compound & space group & theory & result \\
\hline
BiRbGeO$_4$ & P2$_1$/m & ML-r2SCAN, quasi-harmonic to first order & mean linear thermal expansion at 300 K by r2SCAN 16.7 10⁻⁶/K \\
Cd$_2$Ba$_2$SiO$_6$ & C2/m & ML-r²SCAN & mean linear thermal expansion at 300 K 12.8 ppm/K \\
Ba$_6$Si$_2$Ge$_9$P$_{16}$ & P4$_1$22 & ML-r2SCAN+rVV10 & mean linear thermal expansion at 300 K 10.8 ppm/K \\
LaZr4N6 & I-42d & ML-r2SCAN, quasi-harmonic to first order & mean linear thermal expansion at 300 K by r2SCAN 8.0 10⁻⁶/K \\
barium tetragermanate-type BaSi$_4$O$_9$ & P321 & ML-r²SCAN & mean linear thermal expansion at 300 K 4.9 ppm/K \\
MnBiSiO$_5$ & C2/c & ML-r2SCAN, quasi-harmonic to first order & mean linear thermal expansion at 300 K by r2SCAN 6.6 10⁻⁶/K \\
In2GaAlP4 & P2221 & ML-r2SCAN+rVV10 & mean linear thermal expansion at 300 K 4.6 ppm/K \\
CoRuSc & Cmcm & ML-r2SCAN, quasi-harmonic to first order & mean linear thermal expansion at 300 K by r2SCAN 8.8 10⁻⁶/K \\
SnSr$_5$ & F$\bar{4}$3m & ML-r2SCAN, quasi-harmonic to first order & mean linear thermal expansion at 300 K by r2SCAN 19.9 10⁻⁶/K \\
BiCo$_2$Te & P$\bar{6}$m2 & ML-r2SCAN, quasi-harmonic to first order & mean linear thermal expansion at 300 K by r2SCAN 15.0 10⁻⁶/K \\
PtIrWV & P2$_1$/m & ML-r²SCAN & mean linear thermal expansion at 300 K 7.1 ppm/K \\
In$_3$Fe$_2$ & C2/m & ML-r2SCAN, quasi-harmonic to first order & mean linear thermal expansion at 300 K by r2SCAN 17.1 10⁻⁶/K \\
AlMgTi$_2$ & Fm$\bar{3}$m & ML-r2SCAN, quasi-harmonic to first order & mean linear thermal expansion at 300 K by r2SCAN 10.4 10⁻⁶/K \\
PdTi$_3$C$_2$ & P6$_3$/mmc & ML-r²SCAN & mean linear thermal expansion at 300 K 7.6 ppm/K \\
BaSmFe2O5 & P4/mmm & ML-r2SCAN, quasi-harmonic to first order & mean linear thermal expansion at 300 K by r2SCAN 11.9 10⁻⁶/K \\
NbZr$_6$ScN$_8$ & Fm$\bar{3}$m & ML-r2SCAN, quasi-harmonic to first order & mean linear thermal expansion at 300 K by r2SCAN 7.2 10⁻⁶/K \\